Estimates, from a fitted model

For each compound: ML-estimated bandgap [electron volts]; ML-estimated energy of formation [eV/atom]; ML-estimated polycrystalline Young's modulus [GPa]; ML-estimated isotropic shear modulus [GPa]
Li0.9Zn0.1Sn1.9Ga0.1N3 | 2.00, -0.26, 170, 69
CoGdO3 | 1.27, -2.6, 240, 93
CoCuSe2 | 0.29, -0.33, 72, 27.3
Ba3MgSi2O8 | 6.79, -3.4, 130, 53
Pna21 Na2SiNiS4 | 1.92, -1.0, 44, 16.4
Cs2CuCl3.8Br0.2 | 2.02, -1.7, 16, 5.8
triclinic As6Co3Fe4O24 (No. 2) | 1.83, -1.5, 130, 47.7
rhombohedral CaCs2O6Se2 (No. 166) | 5.29, -1.9, 49, 19.3
Sr11C2N10 | 1.81, -0.8, 56, 22.3
CaZnSSe0.7O0.3 | 3.28, -1.8, 74, 28.3
K2Sb3SeI2Br13 | 2.09, -0.77, 14, 5.4
Cs3Bi0.66Sb1.34Br9 | 2.40, -1.3, 18, 7.3
PbGa2SnSe6 | 1.69, -0.59, 41, 15.7
Fe2H4O12Se3 | 2.67, -1.1, 60, 23.2
EuCdGeSe2.4S1.6 | 2.34, -1.1, 50, 19.3
TbIn2.2Sc0.8S6 | 1.33, -1.4, 77, 30.2
Rb2PtBr5.2I0.8 | 1.52, -1.1, 17, 6.6
O5S2Ti2Tm2 | 1.80, -3.2, 170, 65
Cd0.97Zn0.03S | 2.45, -0.79, 49, 18.0
Rb2LiSmCl6 | 6.68, -2.4, 28, 11.2
La0.31Ca0.69B6 | 1.01, -0.45, 300, 128
K2La0.25Gd1.75Sb2Se9 | 1.30, -1.1, 36, 14.5
ZrS0.04O1.96 | 5.15, -3.8, 240, 92
Ca2Ta0.9Nb0.1BiO6 | 3.21, -2.8, 150, 59